Learned estimates of DFT results for real and hypothetical materials (not simulated directly):

When BaOSSr (space group #2) is calculated with ML-r2SCAN and r2SCAN+rVV10, the static dielectric constant ε0 is 13.3.
When NO₇TiV (space group #61) is calculated with ML-r2SCAN meta-GGA, the static dielectric constant ε0 is 16.3.
When Ba₁₁O₂₄Os₄ (space group #88) is calculated with ML-r2SCAN meta-GGA, the static dielectric constant ε0 is 23.5.
When NaSe₂Y (space group #166) is calculated with ML-r2SCAN meta-GGA, the static dielectric constant ε0 is 12.8.
When HgZn4Se5 (space group I-4m2) is calculated with ML-r2SCAN meta-GGA, the static dielectric constant ε0 is 12.0.
When O₃Te (space group #14) is calculated with ML-r2SCANh, the static dielectric constant ε0 is 10.2.
We ran ML-HSEsol on Ag₂Ba₂CuS₄Zn (space group #12) and found that its static dielectric constant ε0 is 15.2.
We ran ML-r2SCAN and HSE06 on O₆OsSr₂Y (space group #225) and found that its static dielectric constant ε0 is 23.6.